ML-r2SCAN+rVV10 with HSE06 band edges predicts that the Ga(010)/AlPO4(10−12) (berlinite type) interface has an electron barrier of 2.9 eV. ML-r2SCAN+rVV10 with HSE06 band edges gives the Na(110)/LiYF4(101) (scheelite type) interface an electron barrier of 2.1 eV. ML-r2SCAN+rVV10 with HSE06 band edges gives the Pb(001)/Li2SiO3(100) (lithium metasilicate type) interface an electron barrier of 3.7 eV. ML-r2SCAN+rVV10 with HSE06 band edges predicts that the Mo(110)/Ta2O5(110) (B-type pentoxide type) interface has an electron barrier of 1.0 eV. ML-r2SCAN+rVV10 with HSE06 band edges gives the TiN(001)/HfGeO4(112) (scheelite type) interface an electron barrier of 2.2 eV. ML-r2SCAN+rVV10 with HSE06 band edges predicts that Ir(001) on LiCl(001) (rock salt structure) has an electron barrier of 4.2 eV. ML-r2SCAN+rVV10 with HSE06 band edges gives the Na(110)/MgF2(101) (rutile type) interface an electron barrier of 1.6 eV. ML-r2SCAN+rVV10 with HSE06 band edges predicts that the Mg(0001)/Ca-ended CaSnO3(010) (orthorhombic perovskite type) interface has an electron barrier of 0.0 eV. ML-r2SCAN+rVV10 with HSE06 band edges gives TiN(001) on Al2O3(100) (β-gallia structure) an electron barrier of 1.5 eV. ML-r2SCAN+rVV10 with HSE06 band edges predicts that the Ru(0001)/La2SiO5(−101) (X1 oxyorthosilicate type) interface has an electron barrier of 2.8 eV. ML-r2SCAN+rVV10 with HSE06 band edges predicts that the CoAl(110)/KMgF3(110) (cubic perovskite type) interface has an electron barrier of 3.3 eV. ML-r2SCAN+rVV10 with HSE06 band edges gives the Cu3Au(111)/SnO2(110) (rutile type) interface an electron barrier of -0.2 eV. ML-r2SCAN+rVV10 with HSE06 band edges predicts that the Cr(110)/KBr(001) (rock salt type) interface has an electron barrier of 1.4 eV. ML-r2SCAN+rVV10 with HSE06 band edges gives NiAl(110) on MgWO4(010) (wolframite structure) an electron barrier of 0.6 eV. ML-r2SCAN+rVV10 with HSE06 band edges predicts that the Cr(110)/InTaO4(010) (wolframite type) interface has an electron barrier of 1.1 eV. ML-r2SCAN+rVV10 with HSE06 band edges predicts that the Ba(110)/ZrSiO4(101) (zircon type) interface has an electron barrier of 1.5 eV. ML-r2SCAN+rVV10 with HSE06 band edges gives the Nb(110)/Si-ended La2SiO5(010) (X1 oxyorthosilicate type) interface an electron barrier of 1.6 eV. ML-r2SCAN+rVV10 with HSE06 band edges gives the Rh(111)/BaWO4(101) (scheelite type) interface an electron barrier of 2.7 eV. ML-r2SCAN+rVV10 with HSE06 band edges predicts that the Ru(0001)/Li3PO4(110) (lithiophosphate type) interface has an electron barrier of 4.6 eV. ML-r2SCAN+rVV10 with HSE06 band edges predicts that the Be(0001)/KCl(001) (rock salt type) interface has an electron barrier of 4.4 eV. ML-r2SCAN+rVV10 with HSE06 band edges predicts that Ag(111) on SiO2(0001) (quartz structure) has an electron barrier of 2.2 eV. ML-r2SCAN+rVV10 with HSE06 band edges gives Ni(111) on TiO2-ended BaTiO3(001) (cubic perovskite structure) an electron barrier of 0.1 eV. ML-r2SCAN+rVV10 with HSE06 band edges gives the Al(111)/AlF3(11−20) (rhombohedral trifluoride type) interface an electron barrier of 1.4 eV. ML-r2SCAN+rVV10 with HSE06 band edges gives the Pt(001)/BN(110) (zinc blende structure) interface an electron barrier of 3.3 eV.